{"formula": "orthorhombic YCo4O", "sg": "Cmmm, No. 65", "case": "(110)-oriented surface", "xc": "ML-RPBE", "RPBE adsorption energy of H [eV]": -0.64}
{"formula": "SrAl2O4", "sg": "Imma", "case": "(110) surface", "xc": "ML-RPBE", "RPBE adsorption energy of N [eV]": 1.87}
{"formula": "cubic Ca6YS8", "sg": "Fm-3m, No. 225", "case": "(100)-oriented surface", "xc": "ML-BEEF-vdW, on RPBE's structures", "CH3 adsorption energy (BEEF-vdW) [eV]": 0.46}
{"formula": "cubic NbIr7", "sg": "Fm-3m, No. 225", "case": "(111)-oriented surface", "xc": "ML-r²SCAN", "r2SCAN-calculated nitrogen adsorption energy ΔE_N [eV]": -0.81}
{"formula": "NaLiY2C2", "sg": "I4/mmm", "case": "(105) surface", "xc": "ML-RPBE", "RPBE adsorption energy of H [eV]": -0.85}
{"formula": "tetragonal HfZr2O6", "sg": "I41/amd, No. 141", "case": "(103)-oriented surface", "xc": "an ML model of the study of adsorption in HSE06 (starting from r²SCAN's structures)", "ΔE_ads(OH) at the HSE06 level [eV]": 1.77}
{"formula": "orthorhombic YHf2Mg4Co45Ge8", "sg": "Amm2, No. 38", "case": "(102)-oriented surface", "xc": "ML-r²SCAN", "adsorption energy of NH3 calculated with the r²SCAN functional [eV]": -1.20}
{"formula": "rhombohedral In7GaO12", "sg": "R-3, No. 148", "case": "(21-31)-oriented surface", "xc": "ML-RPBE", "RPBE adsorption energy of O [eV]": 2.73}
{"formula": "tetragonal Be2CrNi3Pt10", "sg": "I4/mmm, No. 139", "case": "(100)-oriented surface", "xc": "ML-r²SCAN", "r2SCAN-calculated fluorine adsorption energy ΔE_F [eV]": -0.88}
{"formula": "trigonal Zr2NbIr3", "sg": "P-3m1, No. 164", "case": "(10-12)-oriented surface", "xc": "an ML model of the study of adsorption in HSE06 (starting from r²SCAN+rVV10's structures)", "S adsorption energy (HSE06) [eV]": -2.94}
{"formula": "Cd3GeO4", "sg": "Pmn21", "case": "(110) surface", "xc": "an ML model of the study of adsorption in HSE06 (starting from r²SCAN's structures)", "ΔE_ads(OH) at the HSE06 level [eV]": 0.97}
{"formula": "Co3Si4", "sg": "Pnma", "case": "(010) surface", "xc": "an ML model of the study of adsorption in HSE06 (starting from r²SCAN+rVV10's structures)", "S adsorption energy (HSE06) [eV]": -1.38}
{"formula": "Zr4Ir2N", "sg": "Fd-3m", "case": "(111) surface", "xc": "ML-BEEF-vdW, on RPBE's structures", "O adsorption energy (BEEF-vdW) [eV]": -2.74}
{"formula": "trigonal Ca7MgTa2Ti8Nb14", "sg": "P-3m1, No. 164", "case": "(10-11)-oriented surface", "xc": "ML-BEEF-vdW, on RPBE's structures", "H adsorption energy (BEEF-vdW) [eV]": -0.78}
{"formula": "tetragonal LaCoAs2", "sg": "P4/nmm, No. 129", "case": "(101)-oriented surface", "xc": "ML-r²SCAN", "r2SCAN-calculated fluorine adsorption energy ΔE_F [eV]": -1.95}
{"formula": "tetragonal YFe3Si2", "sg": "I4/mmm, No. 139", "case": "(101)-oriented surface", "xc": "ML-RPBE", "RPBE adsorption energy of H [eV]": -0.65}
{"formula": "hexagonal AcNi3Ga2", "sg": "P6/mmm, No. 191", "case": "(11-21)-oriented surface", "xc": "ML-RPBE", "ΔE_CO* (RPBE) [eV]": -1.62}
{"formula": "monoclinic Ti6ZnAl3", "sg": "P21/m, No. 11", "case": "(001)-oriented surface", "xc": "ML-RPBE", "RPBE adsorption energy of H [eV]": -0.83}
{"formula": "trigonal YbYO3", "sg": "P312, No. 149", "case": "(11-21)-oriented surface", "xc": "an ML model of the study of adsorption in HSE06 (starting from r²SCAN's structures)", "F adsorption energy (HSE06) [eV]": -0.52}
{"formula": "Y2PtTe2", "sg": "R-3m", "case": "(01-18) surface", "xc": "ML-RPBE", "RPBE adsorption energy of O [eV]": -0.87}
{"formula": "Ti4TaBi", "sg": "P-1", "case": "(114) surface", "xc": "ML-RPBE", "RPBE adsorption energy of N [eV]": -2.88}
{"formula": "orthorhombic PuOsB4", "sg": "Cmmm, No. 65", "case": "(001)-oriented surface", "xc": "ML-r²SCAN", "r2SCAN-calculated fluorine adsorption energy ΔE_F [eV]": -2.15}
{"formula": "orthorhombic La2ZrTe5", "sg": "Pnma, No. 62", "case": "(001)-oriented surface", "xc": "an ML model of the study of adsorption in HSE06+D4 (starting from r²SCAN's structures)", "HSE06-D4 adsorption energy of CO [eV]": -0.65}
{"formula": "MgP2", "sg": "Pna21", "case": "(100) surface", "xc": "an ML model of the study of adsorption in HSE06+D4 (starting from r²SCAN+rVV10's structures)", "HSE06-D4 adsorption energy of CO [eV]": -0.52}
{"formula": "tetragonal NbZn7Ni4Pt8", "sg": "I4/m, No. 87", "case": "(100)-oriented surface", "xc": "ML-r²SCAN", "adsorption energy of OOH calculated with the r²SCAN functional [eV]": 2.71}
{"formula": "orthorhombic VPt2", "sg": "Immm, No. 71", "case": "(001)-oriented surface", "xc": "an ML model of the study of adsorption in HSE06+D4 (starting from r²SCAN's structures)", "E_ads(H) from HSE06+D4 [eV]": -0.69}
{"formula": "Mg2Ge2AsP3", "sg": "C2", "case": "(100) surface", "xc": "an ML model of the study of adsorption in HSE06+D4 (starting from r²SCAN's structures)", "HSE06-D4 adsorption energy of CO [eV]": -0.53}
{"formula": "CuAg2Te2Ir", "sg": "Pn-3m", "case": "(111) surface", "xc": "ML-RPBE", "RPBE adsorption energy of O [eV]": 1.40}
{"formula": "monoclinic HoSbO4", "sg": "P2/c, No. 13", "case": "(010)-oriented surface", "xc": "ML-RPBE", "RPBE adsorption energy of N [eV]": 2.68}
{"formula": "hexagonal Y3Mg3Ir2Ga", "sg": "P-62m, No. 189", "case": "(11-20)-oriented surface", "xc": "ML-RPBE", "RPBE adsorption energy of C [eV]": 2.27}
{"formula": "orthorhombic Mn3Cu5", "sg": "Cmmm, No. 65", "case": "(221)-oriented surface", "xc": "an ML model of the study of adsorption in HSE06+D4 (starting from r²SCAN's structures)", "HSE06-D4 adsorption energy of NH3 [eV]": -0.99}
{"formula": "rhombohedral RuTa", "sg": "R-3m, No. 166", "case": "(11-20)-oriented surface", "xc": "ML-r²SCAN", "r2SCAN-calculated fluorine adsorption energy ΔE_F [eV]": -2.10}